Machine-learning estimates, not calculations

Task: estimate the estimated r2SCAN+rVV10 result for Nb2B3(010) deposited on Nb3B4(001).
Answer: work of separation 6.8 J/m²

Q: What does estimated r2SCAN+rVV10 give for A15 W(111) deposited on hexagonal MoTe2(0001) (remark: this method failed a lab check: work of separation)?
A: The work of separation is 2 J/m².

Q: What does estimated r2SCAN+rVV10 give for Fm-3m Ag(110) on I4/mcm BaTe2(100) (remark: this method failed a lab check: work of separation)?
A: The work of separation is 1 J/m².

Task: estimate the estimated r2SCAN+rVV10 result for a Cu(001) coating on Al2O3(01−12) (corundum type) (remark: this method failed a lab check: a work of adhesion's change between two substrates).
Answer: work of separation 1.1 J/m²

Task: estimate the estimated r2SCAN+rVV10 result for I41md TaP(103) on I4/mmm Ca4Bi2O(001) (remark: this method failed a lab check: work of separation).
Answer: work of separation 1 J/m²

Q: What does estimated r2SCAN+rVV10 give for hexagonal CdSe(10-10) deposited on AlO2H(100)?
A: The work of separation is 0.3 J/m².

Task: estimate the estimated r2SCAN+rVV10 result for a Fe(110) coating on litharge-type PbO(001) (remark: this method failed a lab check: a work of adhesion's change between two substrates).
Answer: work of separation 1.1 J/m²

Q: What does estimated r2SCAN+rVV10 give for LuS(100) deposited on CuCrO2(1-102) (remark: this method failed a lab check: work of separation)?
A: The work of separation is 1.4 J/m².

Q: What does estimated r2SCAN+rVV10 give for Pbcn W2C(010) on I4/mmm WSi2(110)?
A: The work of separation is 4.8 J/m².

Q: What does estimated r2SCAN+rVV10 give for WC(11-20) deposited on SrPd2(110)?
A: The work of separation is 3.1 J/m².

Task: estimate the estimated r2SCAN+rVV10 result for Nb2AlC(0001) deposited on KCl(100) (remark: this method failed a lab check: work of separation).
Answer: work of separation 0.5 J/m²

Task: estimate the estimated r2SCAN+rVV10 result for hexagonal NbN(10-10) deposited on MgGeP2(101) (remark: this method failed a lab check: work of separation).
Answer: work of separation 1.2 J/m²

Task: estimate the estimated r2SCAN+rVV10 result for Nb3B2(110) deposited on BaAu2O4(112) (remark: this method failed a lab check: work of separation).
Answer: work of separation 6.3 J/m²

Task: estimate the estimated r2SCAN+rVV10 result for Ti3Se4(10-10) deposited on NbAu2(10-11).
Answer: work of separation 1.9 J/m²

Q: What does estimated r2SCAN+rVV10 give for PaN(111) deposited on LaPb3(100)?
A: The work of separation is 2.2 J/m².

Q: What does estimated r2SCAN+rVV10 give for C2/c SrAl4O7(001) on Fm-3m Na2O(110)?
A: The work of separation is 1.5 J/m².

Q: What does estimated r2SCAN+rVV10 give for TiAl(101) deposited on LaPd3(100)?
A: The work of separation is 3.9 J/m².

Q: What does estimated r2SCAN+rVV10 give for Pm-3m Cu3Au(110) on I4/m Ti5Te4(100)?
A: The work of separation is 1.1 J/m².

Task: estimate the estimated r2SCAN+rVV10 result for BiInO3(010) deposited on MgAl2O4(110).
Answer: work of separation 2.3 J/m²

Task: estimate the estimated r2SCAN+rVV10 result for Ac(111) deposited on Co2MnAl(100).
Answer: work of separation 2.9 J/m²

Q: What does estimated r2SCAN+rVV10 give for Pnma ZrPtGe(001) on R-3m Bi(0001)?
A: The work of separation is 1.2 J/m².

Q: What does estimated r2SCAN+rVV10 give for an Os(0001) coating on Ga2O3(010) (β-gallia type) (remark: this method failed a lab check: a work of adhesion's change between two substrates)?
A: The work of separation is 2.2 J/m².

Task: estimate the estimated r2SCAN+rVV10 result for I4/mmm Na2HgO2(110) on F-43m CuI(110).
Answer: work of separation 0.3 J/m²

Q: What does estimated r2SCAN+rVV10 give for P63/mmc Ru(0001) on P4/mmm NbRu(111)?
A: The work of separation is 4.9 J/m².

Task: estimate the estimated r2SCAN+rVV10 result for NbGe2(10-10) deposited on TaAs2(20-1).
Answer: work of separation 2.2 J/m²

Q: What does estimated r2SCAN+rVV10 give for Pm-3m BaZrO3(110) on Pn-3m Cu2O(110)?
A: The work of separation is 1.6 J/m².

Q: What does estimated r2SCAN+rVV10 give for NdZn(100) deposited on TiGa3(001)?
A: The work of separation is 3 J/m².

Q: What does estimated r2SCAN+rVV10 give for NaAlF4(010) deposited on K3OI(100)?
A: The work of separation is 0.7 J/m².

Task: estimate the estimated r2SCAN+rVV10 result for NbSi2(0001) deposited on InP(111)B (remark: this method failed a lab check: work of separation).
Answer: work of separation 2 J/m²

Q: What does estimated r2SCAN+rVV10 give for P63/mmc Ru(0001) on Pm-3m NiAl(110)?
A: The work of separation is 4.6 J/m².

Task: estimate the estimated r2SCAN+rVV10 result for Ni2Si(101) deposited on Cr(100).
Answer: work of separation 3.8 J/m²

Task: estimate the estimated r2SCAN+rVV10 result for NiSi2(110) deposited on BaHfN2(001) (remark: this method failed a lab check: work of separation).
Answer: work of separation 0.9 J/m²